# Learned estimates of DFT results (not simulated directly)

- AgBiCdSiSe4 in I-4, Ba_{Cd} center, in the growth that favours it most: ML-r²SCAN with HSE06 band edges (remark: further charges may be stable) defect formation energy ΔHD,q (q = +1, EF = EV) 1.32 eV
- gallium(II) sulfide in P63/mmc, Sb_{S} center, in the growth that favours it most: ML-r²SCAN+rVV10 with HSE06 band edges (remark: further charges may be stable) defect formation energy ΔHD,q (q = +1, EF = EV) 1.66 eV
- Na2AlBO4 in P21/c, B_{Na} center, in the growth that favours it most: ML-r²SCAN with HSE06 band edges (remark: further charges may be stable) defect formation energy ΔHD,q (q = +1, EF = EV) 0.08 eV
- germanium monosulfide in Pnma, As_{Ge} center, in the growth that favours it most: ML-r²SCAN+rVV10 with HSE06 band edges (remark: further charges may be stable) defect formation energy ΔHD,q (q = +1, EF = EV) 0.31 eV
- Bi2In4O9 in P-3c1, O_{Bi} center, in the growth that favours it most: ML-r²SCAN with HSE06 band edges (remark: further charges may be stable) defect formation energy ΔHD,q (q = +1, EF = EV) 3.31 eV
- Hf2SiO6 in P2/c, Hf_{Si} center, in the growth that favours it most: ML-r²SCAN with HSE06 band edges (remark: further charges may be stable) defect formation energy ΔHD,q (q = +1, EF = EV) 0.79 eV
- Mg2Al2Se5 in P-3m1, V on Mg's site, in the growth that favours it most: ML-r²SCAN+rVV10 with HSE06 band edges (remark: further charges may be stable) defect formation energy ΔHD,q (q = +1, EF = EV) -0.62 eV
- Cr3Si3Ni2Sn2O15 in Pm, Cl on O's site, in the growth that favours it most: ML-r²SCAN with HSE06 band edges (remark: further charges may be stable) defect formation energy ΔHD,q (q = +1, EF = EV) 0.96 eV
- RhPSe in P213, interstitial Li, in the growth that favours it most: ML-r²SCAN with HSE06 band edges (remark: further charges may be stable) defect formation energy ΔHD,q (q = +1, EF = EV) 0.40 eV
- Sr2YSbO6 in P21/c, I_{O} center, in the growth that favours it most: ML-r²SCAN with HSE06 band edges (remark: further charges may be stable) defect formation energy ΔHD,q (q = +1, EF = EV) 0.69 eV
- LaCa3Bi3 in R-3, v_{Bi} center, in the growth that favours it most: ML-r²SCAN+rVV10 with HSE06 band edges (remark: further charges may be stable) defect formation energy ΔHD,q (q = +1, EF = EV) 1.02 eV
- NaCa2FeTe4 in I-42m, Y_{Ca} center, in the growth that favours it most: ML-r²SCAN+rVV10 with HSE06 band edges (remark: further charges may be stable) defect formation energy ΔHD,q (q = +1, EF = EV) -0.51 eV